Learned estimates of DFT results for real and hypothetical materials:

ML-r2SCAN+rVV10 run on Ca2GaSbS5 (Cmc21), at 300 K finished: median speed of heat-carrying phonons = 2.16 km s⁻¹
ML-r2SCAN run on trigonal Sr3P6O6N8 (P-3, #147), at a temperature of 300 K finished: median speed of heat-carrying phonons = 2.82 km s⁻¹
ML-r2SCAN run on trigonal B2P2O7F2 (P-3, #147), at a temperature of 300 K finished: median speed of heat-carrying phonons = 3.48 km s⁻¹
ML-r2SCAN+rVV10 run on monoclinic Bi2InS4F (C2/m, #12), at a temperature of 300 K finished: median speed of heat-carrying phonons = 1.70 km s⁻¹
ML-r2SCAN+rVV10 run on trigonal Sr3SO2 (P321, #150), at a temperature of 300 K finished: median speed of heat-carrying phonons = 2.60 km s⁻¹
ML-r2SCAN+rVV10 run on triclinic TlRh5S8 (P-1, #2), at a temperature of 300 K finished: median speed of heat-carrying phonons = 1.88 km s⁻¹
ML-r2SCAN+U run on ZnGaCrO4 (Imma), at 300 K finished: median speed of heat-carrying phonons = 3.86 km s⁻¹
ML-r2SCAN+rVV10 run on orthorhombic Sr3SbAs3O (Pnma, #62), at a temperature of 300 K finished: median speed of heat-carrying phonons = 1.90 km s⁻¹
ML-r2SCAN run on V5Se4 (C2/m), at 300 K finished: median speed of heat-carrying phonons = 2.59 km s⁻¹
ML-r2SCAN+rVV10 run on tetragonal Zn3SeS2 (I-4m2, #119), at a temperature of 300 K finished: median speed of heat-carrying phonons = 2.64 km s⁻¹
ML-r2SCAN run on orthorhombic ZnEr2O4 (Pnma, #62), at a temperature of 300 K finished: median speed of heat-carrying phonons = 2.40 km s⁻¹
ML-r2SCAN run on Ca2NbN3 (Cmce), at 300 K finished: median speed of heat-carrying phonons = 3.44 km s⁻¹
ML-r2SCAN+U run on monoclinic Ba2Fe2SiO7 (P2_1, #4), at a temperature of 300 K finished: median speed of heat-carrying phonons = 2.55 km s⁻¹
ML-r2SCAN run on Ra2Sn (Pnma), at 300 K finished: median speed of heat-carrying phonons = 1.116 km s⁻¹
ML-r2SCAN+U run on monoclinic Ca4MnCrBi2O16 (P2/m, #10), at a temperature of 300 K finished: median speed of heat-carrying phonons = 2.73 km s⁻¹
ML-r2SCAN run on Rb2H3GaO4 (Ibam), at 300 K finished: median speed of heat-carrying phonons = 1.90 km s⁻¹